# Predictions of a model fitted to DFT for possibly hypothetical materials (not first-principles results)

We ran ML-r²SCAN on intermetallic Li2Ga9 (space group P21/c, #14) and found that its ΔHf is -0.1 eV/atom. When a neutral La vacancy in intermetallic La2Pt7 (space group R-3m, #166) (in the lanthanum-rich limit) is calculated with ML-r²SCAN, the defect formation energy is 4.7 eV. We ran ML-r2SCAN with HSE06 band edges on NbIr3 on AlGaN2(0001) (remark: this method failed a lab check) and found that its electron injection barrier is 2.4 eV. When a Mg vacancy in AsMgPSi (space group Cc, #9) (under the most favorable growth conditions for the defect) is calculated with ML-r2SCAN with HSE06 band edges (remark: further charges may be stable), the midgap formation energy is 2.2 eV. When the cubic LaPb3(100)/rhombohedral NaErS2(0001) interface is calculated with ML-r2SCAN+rVV10 (remark: this method failed a lab check), the work of separation is 0.6 J/m2. When interstitial H in manganese rhodium selenide (MnRh2Se4) (space group Fd-3m, #227) is calculated with ML-r2SCAN+rVV10 with HSE06 band edges (remark: further charges may be stable), the (0/+1) defect level above the top of the valence band is 0.9 eV. When Si0.36Ti0.24La0.23Y0.17O1.179N0.414 glass is calculated with ML-r2SCAN with HSE06's shift (remark: a learned potential made the glass; this method failed a lab check), the predicted Eg (Tauc) is 3.7 eV. When Pd(111) in contact with VSi2(11−21) (C40 structure) is calculated with ML-r2SCAN+rVV10 (remark: this method failed a lab check), the work of separation is 4.3 J/m2.